These calculated values have been blurred a little, so none is exact

At the approximate HSE level, a substitutional Ca impurity at the Hf site next to a substitutional Ca impurity at the Hf site (Ca_{Hf}–Ca_{Hf}) in monoclinic hafnium(IV) oxide (space group #14) (remark: the host may rearrange around Ca_Hf–Ca_Hf(0); the host may rearrange around Ca_Hf–Ca_Hf(-1)) shows an acceptor ionization energy (0/−) of 1.13 eV.